Crystal	Space group	Method	Remark	Result
BAs(110) contacted by Pd3B	-	ML-r2SCAN with HSE06 band edges	this method failed a lab check	electron barrier 1.44 eV
cubic Rb2SnBr6 (rubidium hexabromostannate(IV))	Fm-3m, No. 225	ML-r2SCAN	-	hole mass 1.53 m_e
P-3m1 PtSe2(0001) on P21/m PbTi3O7(001)	-	ML-r2SCAN+rVV10 with HSE06 band edges	this method failed a lab check	electron barrier 1.44 eV
orthorhombic Sb4Mg3Si3O12	Cmcm, No. 63	ML-r2SCAN	without LO-TO splitting	top optical phonon 1051 cm-1
monoclinic BiAs3Se6	P21/m, No. 11	ML-r2SCAN+rVV10	-	mean electron mass 0.259 m_e
P-3m1 SrMg2N2(0001) on P63/mmc Zn(0001)	-	ML-r2SCAN+rVV10	this method failed a lab check	work of separation 1.14 J/m²
orthorhombic ZnBe2Se3	Imm2, No. 44	ML-r2SCAN+rVV10	-	hole mass 0.54 m_e
NaInS2(10-14)/RuSb2(010)	-	ML-r2SCAN+rVV10	this method failed a lab check	work of separation 0.40 J/m²
PbF2(110)/LaN(100) heterojunction, coincidence cell 2	-	ML-r2SCAN+rVV10 with HSE06 band edges	-	valence offset (film less substrate) -3.12 eV
monoclinic YLa2Rb3S6	C2/m, No. 12	ML-r2SCAN+rVV10	-	hole mass 1.44 m_e
amorphous Ta2O5-BaO-Al2O3 (36.1 mol% BaO and 15.6 mol% Al2O3, balance Ta2O5)	-	ML-r2SCAN+rVV10	a learned potential made the glass	Young's modulus 76 GPa
cubic pyrochlore scandium digermanate	-	ML-r2SCAN	-	hole mass 2.19 m_e
monoclinic V3LaCa2O9	C2/m, No. 12	ML-HSE06	-	predicted band gap 1.46 eV
orthorhombic Ba2SeO3F2	Pnma, No. 62	ML-r2SCAN	-	hole mass 7.6 m_e
Ba4(CN2)N2	Pnma	ML-r2SCAN	without LO-TO splitting	top optical phonon 1962 cm-1
SrS(100)/LiZnP(110) heterojunction	-	ML-r2SCAN+rVV10 with HSE06 band edges	-	valence offset (film less substrate) -1.67 eV